These notes report only estimates from a machine-learned model of what the named methods would give, not calculations or measurements. Some random noise has been added.

The surrogate DFT (r2SCAN) interface segregation energy (referenced to the dopant inside the semiconductor, negative if the best interface site attracts it) for Zn at an interstitial site where Rh2P meets SiGe (110) (remark: an idealized interface) is -2.9 eV.
We consider the Cr3Si/Si (110) heterointerface hosting Sn at a site normally held by Si (remark: an idealized interface), for which the surrogate DFT (r2SCAN) segregation energy per dopant atom is -0.4 eV.
Note that the surrogate DFT (r2SCAN) best-site segregation energy for the Mn_i defect at the buried interface of a-HfSiO4-covered Si (001) (remark: an idealized interface; a learned potential made the glass) is -0.2 eV.
Based on surrogate DFT (r2SCAN), the interfacial dopant segregation energy for the a-Ta0.9Nb0.1O2.5/Si (001) heterointerface hosting one O atom in an interstitial position (remark: an idealized interface; a learned potential made the glass) is estimated at -1.2 eV.
Surrogate DFT (r2SCAN) predicts the dopant segregation energy for the O_i defect placed at the Hf5Sn3-on-SiGe (110) interface (remark: an idealized interface) to be -1.8 eV.
For Se on a host lattice site at the plane of contact between In and Si (111) (remark: an idealized interface), surrogate DFT (r2SCAN) gives the dopant segregation energy as -1.96 eV.
For an interstitial Fe atom at the Si (001) face beneath a layer of a-Al0.6Si0.4O1.7 (remark: an idealized interface; a learned potential made the glass), the interface segregation energy (lowest-energy interface site minus semiconductor bulk site) at the surrogate DFT (r2SCAN) level of theory is -0.1 eV.
The surrogate DFT (r2SCAN) functional places the dopant segregation energy for P occupying one Si site placed at the AuCu-on-Si (001) interface (remark: an idealized interface) at -0.9 eV.
For one H atom in an interstitial position placed at the CaGe-on-Si (110) interface (remark: an idealized interface), surrogate DFT (r2SCAN) gives the dopant segregation energy (best interface site relative to the semiconductor interior, negative if the interface is preferred) as about -1.2 eV.
With the surrogate DFT (r2SCAN) functional, the dopant segregation energy (best interface site relative to the semiconductor interior, negative if the interface is preferred) for the H_i defect at the interface that Ge (110) forms with Yb (remark: an idealized interface) works out to -1.5 eV.
[surrogate DFT (r2SCAN)] The segregation energy (final minus initial energy as the dopant leaves the semiconductor interior for the best interface site) for interstitial Al at the boundary between Ge (001) and a film of La5Si3 (relaxed from COD 1531377) (remark: an idealized interface) is -3.8 eV.
